Learned estimates of DFT results

formula, functional, remark, work of separation [J m⁻²]
NbAu2(11-20)/Y2GeO5(10-1) interface, ML-r²SCAN+rVV10, this method failed a lab check, 1.56
NiSb2(110)/MgSb2O6(001) interface, ML-r²SCAN+rVV10, this method failed a lab check, 1.65
KCl(100)/CuGaO2(01-12) interface, ML-r²SCAN+rVV10, this method failed a lab check, 0.39
CuBr(110)/CaZn2As2(0001) interface, ML-r²SCAN+rVV10, this method failed a lab check, 0.57
"F-43m ZnSe(110) on Fm-3m LaN(100), fit 2", ML-r²SCAN+rVV10, this method failed a lab check, 0.74
"AlAs(110)/Ru(10-11) interface, fit 3", ML-r²SCAN+rVV10, this method failed a lab check, 3.05
Ti2GaC(10-10)/Si3Ge(112) [diamond structure (110)] interface, ML-r²SCAN+rVV10, this method failed a lab check, 2.07
BaO(100)/Nb(111) interface, ML-r²SCAN+rVV10, this method failed a lab check, 1.80
"Al(100)/CoAl(100) interface, fit 2", ML-r²SCAN+rVV10, this method failed a lab check, 5.73
SrY2O4(001)/Y2Se3(10-1) [P2_1/m] interface, ML-r²SCAN+rVV10, this method failed a lab check, 1.02
ScPd3(100)/Ag2F(01-11) interface, ML-r²SCAN+rVV10, this method failed a lab check, 2.43
Mo3Te4(10-11)/TiW(111) [bcc (111)] interface, ML-r²SCAN+rVV10, this method failed a lab check, 2.72
I4/mcm V5Si3(110) on R-3m LaCuO2(11-20), ML-r²SCAN+rVV10, this method failed a lab check, 2.18
LuIr2(100)/ZnGa2O4(100) interface, ML-r²SCAN+rVV10, this method failed a lab check, 3.77
P-3m1 MgCl2(0001) on P42/nmc HfO2(100), ML-r²SCAN+rVV10, this method failed a lab check, 0.33
SrSnO3(001)/CuSe2(010) interface, ML-r²SCAN+rVV10, this method failed a lab check, 0.76